# ML estimates for possibly hypothetical materials (not first-principles results)

With ML-r2SCAN with HSE06 band edges, we obtain for the IrSn/Si(111) interface (remark: this method failed a lab check) a Schottky barrier height for electrons of 0.66 eV.
Calculations on the ScCu/SiGe(100) interface with ML-r2SCAN with HSE06 band edges (remark: this method failed a lab check) yield a Schottky barrier height for electrons of 0.27 eV.
With ML-r2SCAN with HSE06 band edges, we obtain for the NiSi₂/6H-SiC(0001) interface (remark: this method failed a lab check) a Schottky barrier height for electrons of 0.82 eV.
Calculations on the Eu/GaN(10-10) interface with ML-r2SCAN with HSE06 band edges (remark: this method failed a lab check) yield a Schottky barrier height for electrons of 0.98 eV.
Calculations on the AuGa₂/ZnO(000-1) interface with ML-r2SCAN with HSE06 band edges (remark: this method failed a lab check) yield a Schottky barrier height for electrons of 0.01 eV.
Calculations on RhSi on InAlP2(110) with ML-r2SCAN with HSE06 band edges (remark: this method failed a lab check) yield a Schottky barrier height for electrons of 1.13 eV.
Calculations on the WB₂/Si(111) interface with ML-r2SCAN with HSE06 band edges (remark: this method failed a lab check) yield a Schottky barrier height for electrons of 0.59 eV.
With ML-r2SCAN with HSE06 band edges, we obtain for NbB2 on Si(001) (remark: this method failed a lab check) a Schottky barrier height for electrons of 0.44 eV.
Calculations on the NiSb₂/ZnSe(110) interface with ML-r2SCAN with HSE06 band edges (remark: this method failed a lab check) yield a Schottky barrier height for electrons of 1.16 eV.
Calculations on ZrNi2Si2 on AlSb(110) with ML-r2SCAN with HSE06 band edges (remark: this method failed a lab check) yield a Schottky barrier height for electrons of 0.93 eV.
With ML-r2SCAN with HSE06 band edges, we obtain for AuCu on BeTe(110) (remark: this method failed a lab check) a Schottky barrier height for electrons of 1.77 eV.
With ML-r2SCAN with HSE06 band edges, we obtain for the PdSn/AlP(110) interface (remark: this method failed a lab check) a Schottky barrier height for electrons of 0.90 eV.
Calculations on the NiZn/AlN(10-10) interface with ML-r2SCAN with HSE06 band edges (remark: this method failed a lab check) yield a Schottky barrier height for electrons of 2.96 eV.
With ML-r2SCAN with HSE06 band edges, we obtain for Ag3Sn on InAs(001) (remark: this method failed a lab check) a Schottky barrier height for electrons of -0.36 eV.
Calculations on the Hf₂Pd/ZnO(000-1) interface with ML-r2SCAN with HSE06 band edges (remark: this method failed a lab check) yield a Schottky barrier height for electrons of -0.11 eV.
Calculations on the Nb₃Ga/β-Ga₂O₃(-201) interface with ML-r2SCAN with HSE06 band edges (remark: this method failed a lab check) yield a Schottky barrier height for electrons of 0.02 eV.
Calculations on the Cr₂AlC/3C-SiC(110) interface with ML-r2SCAN with HSE06 band edges (remark: this method failed a lab check) yield a Schottky barrier height for electrons of 0.50 eV.
With ML-r2SCAN with HSE06 band edges, we obtain for VAu2 on GaN(10-10) (remark: this method failed a lab check) a Schottky barrier height for electrons of 0.81 eV.
Calculations on YRh5 on ZnS(001) with ML-r2SCAN with HSE06 band edges (remark: this method failed a lab check) yield a Schottky barrier height for electrons of 1.03 eV.
With ML-r2SCAN with HSE06 band edges, we obtain for the Pd₂Ga/diamond(100) interface (remark: this method failed a lab check) a Schottky barrier height for electrons of 4.48 eV.
With ML-r2SCAN with HSE06 band edges, we obtain for ZrRu on AlN(0001) (remark: this method failed a lab check) a Schottky barrier height for electrons of 2.52 eV.
Calculations on the Zr₂Cu/ZnO(10-10) interface with ML-r2SCAN with HSE06 band edges (remark: this method failed a lab check) yield a Schottky barrier height for electrons of -0.24 eV.
With ML-r2SCAN with HSE06 band edges, we obtain for the ZrRh₃/Si(111) interface, with Sb segregated at the interface (remark: this method failed a lab check) a Schottky barrier height for electrons of 0.51 eV.
With ML-r2SCAN with HSE06 band edges, we obtain for Ni3Si on 3C-SiC(110) (remark: this method failed a lab check) a Schottky barrier height for electrons of 0.64 eV.